{"formula": "K₂Rb₄PaTa₂F₂₁", "sg": "C2/c", "xc": "ML-DFT-HSE06", "predicted E_gap [eV]": 6.43}
{"formula": "MnCdCuGeO₄", "sg": "P1", "xc": "ML-GW (G0W0 from r²SCAN)", "predicted E_gap [eV]": 1.30}
{"formula": "radium cerium ruthenium oxide (Ra₂CeRuO₆)", "sg": "Fm3̄m", "xc": "ML-DD-r²SCANH with spin-orbit coupling", "predicted E_gap [eV]": 1.61}
{"formula": "beryllium bismuth arsenide (Be₂BiAs)", "sg": "P4̄m2", "xc": "ML-DFT-HSE06", "predicted E_gap [eV]": 0.05}
{"formula": "sodium magnesium telluride (Na₂Mg₃Te₄)", "sg": "Pm", "xc": "ML-G0W0 with spin-orbit coupling", "predicted E_gap [eV]": 3.52}
{"formula": "Mn3Ga2O8", "sg": "C2/m", "xc": "ML-HSEsol", "predicted E_gap [eV]": 2.54}
{"formula": "lanthanum molybdenum oxide (La₂Mo₂O₉)", "sg": "I4/mmm", "xc": "ML-DFT-HSE06", "predicted E_gap [eV]": 4.16}
{"formula": "Sn₂Si₅O₁₂", "sg": "I4̄2m", "xc": "ML-GW (G0W0 from r²SCAN)", "predicted E_gap [eV]": 6.34}
{"formula": "Ge₆H₆FB₅", "sg": "P2₁", "xc": "ML-DFT-HSE06", "predicted E_gap [eV]": 2.24}
{"formula": "CsHgBr2", "sg": "I4/mmm", "xc": "ML-DFT-HSE06", "predicted E_gap [eV]": 0.00}
{"formula": "Al₇Cd₈GaAg₈Te₂₄", "sg": "C222", "xc": "ML-DFT-HSE06", "predicted E_gap [eV]": 1.56}
{"formula": "La13AlGaP12Br7", "sg": "I4/m", "xc": "ML-DFT-HSE06", "predicted E_gap [eV]": 0.45}
{"formula": "Bi₆TiO₈(PO₄)₂", "sg": "C2", "xc": "ML-DFT-HSE06", "predicted E_gap [eV]": 4.05}
{"formula": "magnesium copper tantalum oxide (MgCu₇Ta₈O₂₈)", "sg": "C2", "xc": "ML-DFT-HSE06", "predicted E_gap [eV]": 3.41}
{"formula": "radium strontium titanium oxide (Ra₃SrTi₄O₁₂)", "sg": "I4mm", "xc": "ML-DFT-HSE06", "predicted E_gap [eV]": 3.39}
{"formula": "ordered Cd₀.₇₅Zn₀.₂₅Cl₂", "sg": "R3̄m", "xc": "ML-DFT-HSE06", "predicted E_gap [eV]": 4.86}
{"formula": "rubidium potassium sulfide (RbKS)", "sg": "Pnma", "xc": "ML-DFT-HSE06", "predicted E_gap [eV]": 3.47}
{"formula": "Cs₃MnH₉Rh", "sg": "Cm", "xc": "ML-DFT-HSE06", "predicted E_gap [eV]": 2.54}
{"formula": "Mg₃Al₄Ir(HPO₄)₄(PO₄)₄·8H₂O", "sg": "P1", "xc": "ML-DFT-HSE06", "predicted E_gap [eV]": 2.94}
{"formula": "Rh2TeO6", "sg": "C2/c", "xc": "ML-DFT-HSE06", "predicted E_gap [eV]": 1.75}
{"formula": "K₂AmTe₃O₁₂", "sg": "R3̄m", "xc": "ML-DFT-HSE06", "predicted E_gap [eV]": 2.80}
{"formula": "Ca7Ga8Au48S", "sg": "Pmc21", "xc": "ML-DFT-HSE06", "predicted E_gap [eV]": 0.00}
{"formula": "calcium silver oxide (Ca₂AgO₃)", "sg": "C2/c", "xc": "ML-DFT-HSE06", "predicted E_gap [eV]": 1.23}
{"formula": "TiAl2RuP4", "sg": "P-6m2", "xc": "ML-DFT-HSE06", "predicted E_gap [eV]": 0.00}